Q: What does ML-r2SCAN+rVV10 with HSE06 band edges give for Ba-site La (LaBa) in monoclinic Ba2TiS4 (barium titanium sulfide) in P21/m (remark: further charges may be stable)?
A: The (+1/0) thermodynamic transition level above the valence band edge is 2.64 eV.

Q: What does ML-r2SCAN with HSE06 band edges give for an O vacancy (VO) in monoclinic La2O3 (lanthanum sesquioxide) in C2/m (remark: further charges may be stable)?
A: The (+1/0) thermodynamic transition level above the valence band edge is 4.36 eV.

Task: estimate the ML-r2SCAN with HSE06 band edges result for In on Cd's site in Cd2SnGeP4 in I-4 (remark: further charges may be stable).
Answer: (+1/0) thermodynamic transition level above the valence band edge 1.42 eV

Task: estimate the ML-r2SCAN with HSE06 band edges result for Cu-site Co (CoCu) in monoclinic CuInSeS in Cc (remark: further charges may be stable).
Answer: (+1/0) thermodynamic transition level above the valence band edge 0.86 eV